Estimated by a model fitted to DFT

Formula, Functional, Remark, Work of separation [J/m^2]
TiAl(101)/PbF₂(111) (fluorite structure), ML-predicted r²SCAN+rVV10, this method failed a lab check: a work of adhesion's change between two substrates, 1.32